Calculated results with some random noise added

{"formula": "monoclinic HfO2", "sg": "P21/c", "case": "Ca on Hf's site next to Ti on Hf's site", "xc": "approximate HSE06", "binding energy (positive if they attract) (Ca_Hf(-2) + Ti_Hf(0) → Ca_Hf–Ti_Hf(-2)) [eV]": -0.02}
{"formula": "hexagonal BN", "case": "B_N-N_B pair", "xc": "approximate HSE06", "binding energy with pair and constituents neutral [eV]": 6.73}
{"formula": "wurtzite GaN", "case": "complex of scandium on the gallium site and a missing gallium atom", "xc": "approximate HSE06", "remark": "Sc_Ga–v_Ga can rearrange into a lower defect", "fixed-charge binding energy for Sc_Ga(0) + v_Ga(-3) → Sc_Ga–v_Ga(-3) [eV]": -0.05}
{"formula": "hexagonal La2O3", "case": "B(La) diffusing via V(La) in charge state -3", "xc": "approximate r2SCAN", "migration barrier (within the (0 0 1) plane) [eV]": 1.42}